Calculated results with some random noise added

HfO2 (space group Pca21), Si on Hf's site next to Sr on Hf's site by approximate HSE (remark: the host may rearrange around Si_Hf–Sr_Hf(0)) => charge-state transition level (0/2-) referenced to the VBM 1.19 eV